Surrogate-model predictions

Zn on Ge's site next to a vacancy of Ge in SiGe, ordered as zinc blende (the real alloy is random) was studied in surrogate HSE06 (remark: shallow levels aren't counted), where its position of the -2/-3 level above the VBM equals 1.01 eV.
Within ML-estimated HSE06, vacancy-assisted N on S sites (with V_S) carrying total charge -1 in ZnS in F-43m (zinc-blende) is found to have a migration enthalpy of 2.79 eV.
Within ML-predicted HSE06, N on O's site next to interstitial Na in cubic Sc2O3 in Ia-3 (remark: shallow levels aren't counted) is found to have a +2/+1 thermodynamic level (from VBM) of 1.64 eV.
Mg on the Hf site next to interstitial Co in Hf0.5Zr0.5O2 in hafnia's polar orthorhombic form, with Hf and Zr in alternate (001) planes was studied in ML-HSE06 (remark: shallow levels aren't counted), where its energy of the +3/+2 transition above the valence band top equals 0.58 eV.
Hf on Si's site next to K on Si's site in beta-Si3N4 in P63/m was studied in estimated HSE06 (remark: shallow levels aren't counted), where its transition level above valence band (-1/-2) equals 2.49 eV.
C in place of one O atom paired with Fe in place of one Ga atom in monoclinic Ga2O3 was studied in estimated HSE06, where its binding energy (attraction positive) for C_O(-1) + Fe_Ga(-1) → C_O–Fe_Ga(-2) equals -0.25 eV.
The nearest-neighbour configuration of the Fe-on-Ga substitution and the Na_Ga substitutional defect in wurtzite GaN in P63mc was studied in surrogate HSE06 (remark: shallow levels aren't counted), where its ε(0/-1) − E_V equals 0.63 eV.
Pt replacing a Si atom beside an Al atom occupying a Si site in 3C-SiC in F-43m was studied in estimated HSE06 (remark: shallow levels aren't counted), where its transition level above valence band (-1/-2) equals 1.58 eV.
Within surrogate HSE06, the Cu_Si substitutional defect and the N interstitial side by side in α-quartz SiO2 (remark: shallow levels aren't counted) is found to have a +1/0 charge-state transition energy above the VBM of 1.57 eV.
Mo occupying one Zn site next to Sn on the Zn sublattice in wurtzite ZnO was studied in ML-predicted HSE06, where its binding energy for Mo_Zn(+1) + Sn_Zn(+1) + e⁻ → Mo_Zn–Sn_Zn(+1) equals 0.23 eV.
Within surrogate r2SCAN, Br on As moving with a neighbouring V_As carrying total charge +1 in GaAs in F-43m (zinc-blende) is found to have an activation energy for migration of 2.59 eV.
H atom at an interstitial site, q = +1 in LaAlO3 in R-3c (rhombohedral) was studied in ML-estimated r2SCAN, where its hopping barrier for long-range diffusion equals 0.48 eV.
Within estimated HSE06, Pd occupying one Ge site paired with Bi at a site normally held by Ge at nearest-neighbour distance in germanium (remark: shallow levels aren't counted) is found to have a distance of the +1/0 level below the conduction band of 0.6 eV.
One O atom in an interstitial position and C substituting for O side by side in monoclinic ZrO2 in P21/c was studied in estimated HSE06, where its binding energy evaluated at mid-gap equals 4.16 eV.
Pd migration by the interstitial mechanism in SnO in P4/nmm (tetragonal, charge +1) was studied in ML-predicted HSE06, where its migration energy equals 0.53 eV.
Ni on Si's site next to Sb on Si's site in diamond cubic Si in Fd-3m was studied in estimated HSE06 (remark: shallow levels aren't counted), where its (0/-1) level measured from the valence band maximum equals 1.03 eV.
The vanadium interstitial next to a hafnium monovacancy in monoclinic HfO2 in P21/c was studied in estimated HSE06 hybrid DFT (remark: shallow levels aren't counted), where its transition level (1-/1+) below Ec equals 3.97 eV.
The nearest-neighbour pair of the Zn monovacancy and the P-on-Ga substitution in InGaZnO4 in P2/m (an ordered alloy) was studied in ML-estimated HSE06, where its defect-pair binding energy for P_Ga(+2) + v_Zn(0) → P_Ga–v_Zn(+2) equals 0.52 eV.
Within estimated HSE06, Zn on the In sublattice adjacent to a single S atom replacing O in bixbyite In2O3 (remark: shallow levels aren't counted) is found to have a CBM-referenced depth of ε(+5/+3) of 1.41 eV.
Within ML-estimated HSE06, one Cr atom in an interstitial position as a nearest neighbour of the Mn_i defect in diamond (C) (remark: shallow levels aren't counted) is found to have a transition level for 0/-1 relative to the VBM of 4.87 eV.
Within ML-predicted HSE06, Mg at a site normally held by In immediately neighbouring the H interstitial in CuAu-I ordered InGaAs2 in P-4m2 (an ordered alloy) is found to have a binding energy of the complex formed via Mg_In(-1) + H_i(+1) → Mg_In–H_i(0) of 0.54 eV.
Within estimated HSE06, the Na_i-O_i pair in cubic Y2O3 in Ia-3 is found to have a binding energy (positive if they attract) (Na_i(+1) + O_i(0) → Na_i–O_i(+1)) of 0.14 eV.
Within ML-HSE06, an Ag atom occupying a Ca site next to a W_Ca substitution in α-CaF2 (remark: shallow levels aren't counted) is found to have a transition level for +1/0 relative to the VBM of 5.66 eV.
Within ML-predicted r2SCAN, As_O with a neighbouring V_O in the +1 charge state in α-Al2O3 is found to have a hopping barrier for long-range diffusion of 2.96 eV.
Within estimated HSE06, a C_i interstitial beside Be on the Al site in wurtzite AlN is found to have a neutral complex dissociation energy of 3.34 eV.
A lithium atom occupying a zirconium site next to titanium replacing a silicon atom in zircon, ZrSiO4 was studied in estimated HSE06, where its binding energy (positive if they attract) (between neutral defects) equals 0.58 eV.
Re interstitial in the +3 charge state in HfSiO4 in I41/amd (zircon-type) was studied in estimated r2SCAN, where its long-range migration barrier equals 1.37 eV.
Within ML-predicted HSE06, Ag on Ge's site next to F on O's site in quartz-type GeO2 is found to have an energy gain upon Ag_Ge(+1) + F_O(+1) → Ag_Ge–F_O(+2) of 0.56 eV.